Estimated by a model fitted to DFT

Formula	Theory	Remark	Interface separation energy [J/m2]
cubic LuMg(111) deposited on rhombohedral Ni3S2(21-31)	surrogate r2SCAN+rVV10	-	3.4
cubic ScPt3(100) deposited on orthorhombic Ba2PdF6(100)	surrogate r2SCAN+rVV10	this method failed a lab check: work of separation	1.6